Provenance: each value below was estimated by a machine-learned model emulating the named method, and none was calculated or measured. Some random noise has been added.

Evaluating the binding energy (positive if they attract) (between neutral defects) for the Pdᵢ-Ba_{Sc} complex in cubic Sc₂O₃ with estimated hybrid DFT (HSE06) gives 5.07 eV.
The estimated DFT (r2SCAN) value of the dopant segregation energy for the Cd (hcp)/Si(111) heterointerface hosting selenium on the Si sublattice (remark: an idealized interface) is -2.4 eV.
The segregation energy (minimum dopant energy over interface sites minus its energy within the semiconductor) for boron on a host lattice site at the buried interface of TiGe₂-covered Si(111) (remark: an idealized interface), according to estimated DFT (r2SCAN), is -1.2 eV.
[estimated DFT (r2SCAN)] The segregation energy (negative when the best interface site is more stable than a site inside the semiconductor) for substitutional gallium at the boundary between Si(100) and a film of NiZn (remark: an idealized interface) is -0.9 eV.
System: platinum at an interstitial site sitting between the Y₅Si₃ film and the Ge(100) surface (remark: an idealized interface); functional: estimated DFT (r2SCAN); solute segregation energy (energy with the dopant at its preferred interface site less that with it in the semiconductor): -4.6 eV.
If estimated DFT (r2SCAN) is used for a layer of Pd(111) on a substrate of polar orthorhombic hafnia-structured ZrO₂(210) with fluorine at an areal density of 3.4 nm^-2 sandwiched between them (remark: not checked against measurements), the resulting work of separation (relaxed separated slabs minus the joined interface, per unit area, with the impurity on its preferred side) is 0.8 J/m².
According to estimated hybrid DFT (HSE06), the binding energy for neutral pair from neutral constituents (> 0 is attractive) for Be on Ge's site next to Na on Ge's site in zinc-blende SiGe (F-43m, an ordered alloy) equals 1.2 eV.
If you need the association energy for neutral pair from neutral constituents (energy cost of separating the pair) for a Zn–C defect pair (Zn_Si–C_Si) in zinc-blende Si₀.₅Ge₀.₅ (F4̄3m, compositionally ordered alloy), estimated hybrid DFT (HSE06) gives 0.1 eV.
For a tungsten–copper defect pair (Wᵢ–Cu_{W}) in tungstenite (tungsten(IV) sulfide) (P6₃/mmc), the estimated hybrid DFT (HSE06) binding energy (positive if they attract) (between neutral defects) is about 5.9 eV.
Entry for the F-W pair (F_As–W_i) in zinc-blende BAs: estimated hybrid DFT (HSE06) binding energy (positive if they attract) (between neutral defects) = about 2.11 eV.
